Na2LiAlH6 (Fm-3m); ML-r²SCAN+rVV10; volumetric mass density: 1.56 g/cc
La4RhPd3 (Pmm2); ML-DFT (r2SCAN); volumetric mass density: 8.10 g/cc
Y6S2ThN (Fm-3m); ML-DFT (r2SCAN); volumetric mass density: 5.60 g/cc
TiAg7 (Fm-3m); ML-DFT (r2SCAN); volumetric mass density: 9.6 g/cc